Estimates for ideal, clean interfaces

ML-predicted r²SCAN+rVV10 predicts that IrO2(110) on an AuZn(111) substrate has a work of separation of 2.28 J/m². ML-predicted r²SCAN+rVV10 gives TbZn(110) on a GdNbO4(010) substrate (remark: this method failed a lab check: work of separation) a work of separation of 1.4 J/m².